# ML estimates for known or invented materials

Calculations on Al2O3 with a Hf3Ta metal gate with ML-r2SCAN meta-GGA (remark: a learned potential made the glass) yield a unrelaxed work of separation of 3.98 J/m². With ML-r2SCAN meta-GGA, we obtain for TmBi2Te4Cl (No. 123) (at a temperature of 300 K) an isotopically pure lattice thermal conductivity of 1.36 W/(m K). With ML-r2SCAN meta-GGA, we obtain for amorphous Si25.1La8.5Mg6.9O39.3N20.3 (remark: a learned potential made the glass) a formation energy of -2.43 eV/atom. Calculations on the cubic RbGeI3 (110)/scheelite-type SrZnF4 (001) interface with ML-r²SCAN+rVV10 with HSE06 band edges yield a valence offset (film less substrate) of 5.41 eV. Calculations on N vacancy hopping in mercury zirconium nitride (HgZr4N3) (No. 160) (path: the easiest) with ML-r²SCAN on a learned potential's paths yield a migration barrier of 2.90 eV. With ML-r²SCAN+rVV10 with HSE06 band edges, we obtain for a N dopant on a Se site (N_{Se}) in In6Ga4Se9S4 (No. 36) (remark: further charges may be stable) a transition level above valence band (0/-1) of 0.48 eV. With ML-r²SCAN with HSE06 band edges, we obtain for Ti2Ga/diamond (111) (remark: this method failed a lab check) an electron barrier of 3.90 eV. With ML-r2SCAN meta-GGA, we obtain for the (101) face of scandium silicide (Sc2Si) (No. 140) a surface energy of 1.40 J/m2.